Machine-learning estimates, not calculations

compound & functional & remark & result \\
\hline
Nb3Al2C (100) (P4132)/Gd2Ti2O7 (100) (Fd-3m) junction & ML-estimated r2SCAN+rVV10 & this method failed a lab check: work of separation & work of separation per unit area 2.1 J/m^2 \\
Cu2ZnSnS4 (001) (I-4)/CaHBr (001) (P4/nmm) junction & ML-estimated r2SCAN+rVV10 & - & work of separation per unit area 0.4 J/m^2 \\
CaCN2 (01-12) (R-3m)/ZrO2 (100) (P42/nmc) junction & ML-estimated r2SCAN+rVV10 & - & work of separation per unit area 1.9 J/m^2 \\
Os(0001) on TiSi(210) (FeB structure) & ML-estimated r2SCAN+rVV10 & this method has passed no lab check, and failed one on pairs that react & interface separation energy 4.6 J/m^2 \\
TiRu (111) (Pm-3m)/HoTl (110) (Pm-3m) junction & ML-estimated r2SCAN+rVV10 & - & work of separation per unit area 3.5 J/m^2 \\
NbAs2 (001) (C2/m)/BiVO4 (11-1) (C2/c) junction & ML-estimated r2SCAN+rVV10 & this method failed a lab check: work of separation & work of separation per unit area 1.9 J/m^2 \\
P-4m2 AlInP2(100) [zincblende (110)] on I4/mcm BaTe2(112) & ML-estimated r2SCAN+rVV10 & - & work of separation per unit area 0.7 J/m^2 \\
TiIr3 (111) (Pm-3m)/TaSi2 (0001) (P6422) junction & ML-estimated r2SCAN+rVV10 & - & work of separation per unit area 5.6 J/m^2 \\
film of W (110) on Ti-terminated Ti2GaC (0001) & ML-estimated r2SCAN+rVV10 & this method has passed no lab check, and failed one on pairs that react & interface separation energy 5.7 J/m^2 \\
Ni2In3 (10-10) (P-3m1)/PdTe (10-10) (P63/mmc) junction & ML-estimated r2SCAN+rVV10 & - & work of separation per unit area 1.7 J/m^2 \\
Cr5B3 (101) (I4/mcm)/MoP2 (021) (Cmc21) junction & ML-estimated r2SCAN+rVV10 & - & work of separation per unit area 3.7 J/m^2 \\
Au (111) (Fm-3m)/V3B4 (001) (Immm) junction & ML-estimated r2SCAN+rVV10 & - & work of separation per unit area 3.5 J/m^2 \\
Y2C (0001) (R-3m)/PrMg2 (100) (Fd-3m) junction & ML-estimated r2SCAN+rVV10 & - & work of separation per unit area 1.7 J/m^2 \\
Cu2ZnSnS4 (001) (I-4)/SrZnF4 (001) (I41/a) junction & ML-estimated r2SCAN+rVV10 & - & work of separation per unit area 0.8 J/m^2 \\
LuMg (100) (Pm-3m)/MoO2 (001) (P42/mnm) junction & ML-estimated r2SCAN+rVV10 & - & work of separation per unit area 3.7 J/m^2 \\
RuAl (100) (Pm-3m)/CaCN2 (11-20) (R-3m) junction & ML-estimated r2SCAN+rVV10 & this method failed a lab check: work of separation & work of separation per unit area 1.6 J/m^2 \\
YMg (110) (Pm-3m)/Mg2Sn (110) (Fm-3m) junction & ML-estimated r2SCAN+rVV10 & this method failed a lab check: work of separation & work of separation per unit area 1.7 J/m^2 \\
P2/c InNbO4(110) on F-43m TiNiSn(110) & ML-estimated r2SCAN+rVV10 & - & work of separation per unit area 1.8 J/m^2 \\
Cmcm Y3Ge4(001) on Pmc21 AlGaN2(110) [wurtzite (10-10)] & ML-estimated r2SCAN+rVV10 & this method failed a lab check: work of separation & work of separation per unit area 2.5 J/m^2 \\
TiC (100) (Fm-3m)/Ti2InN (0001) (P63/mmc) junction & ML-estimated r2SCAN+rVV10 & - & work of separation per unit area 4.2 J/m^2 \\
Pd2Si (10-10) (P-62m)/SmRh (110) (Pm-3m) junction & ML-estimated r2SCAN+rVV10 & - & work of separation per unit area 3 J/m^2 \\
Pm-3m CuAu3(100) on P42/nmc HfO2(100) & ML-estimated r2SCAN+rVV10 & this method failed a lab check: work of separation & work of separation per unit area 1.1 J/m^2 \\
Al (110) (Fm-3m)/ZrAl3 (101) (I4/mmm) junction & ML-estimated r2SCAN+rVV10 & - & work of separation per unit area 2.4 J/m^2 \\
Cs (100) (Im-3m)/Ti2O3 (0001) (R-3c) junction & ML-estimated r2SCAN+rVV10 & - & work of separation per unit area 0.9 J/m^2 \\